A fitted model's guesses (not simulated directly):

crystal  space group  theory  imaginary part of the dielectric constant due to interband transitions at 2 eV
Pt7CuBi2Sb2  No. 139  ML-DFT-r2SCAN  21.2
Hf2TaMo  No. 123  ML-DFT-r2SCAN  10.0
SrY2Ni2As2  Cmm2  ML-DFT-r2SCAN  13.8
BiHfS  No. 12  ML-r2SCAN+rVV10  13.2
Ba3Mn2MoO9  No. 164  ML-r2SCAN+U  3.19
Li2ScIn  No. 59  ML-DFT-r2SCAN  17.5
Ag3Zn7Si2  No. 10  ML-DFT-r2SCAN  27.4
AgGe11Sr  No. 12  ML-DFT-r2SCAN  14.3
Sc3RuAu2  No. 123  ML-DFT-r2SCAN  11.7
Si4Sn2N  No. 139  ML-DFT-r2SCAN  19.0
CsMn2P2  No. 139  ML-DFT-r2SCAN  6.00
Y3Mg3IrO2  P-62m  ML-DFT-r2SCAN  10.9
BaSr2Os2  P4/mbm  ML-DFT-r2SCAN  14.0
SrV11InCu3Rh  No. 148  ML-DFT-r2SCAN  27.1
Th2NiCuN  No. 123  ML-DFT-r2SCAN  15.5
CaBiPtGa  No. 38  ML-DFT-r2SCAN  18.1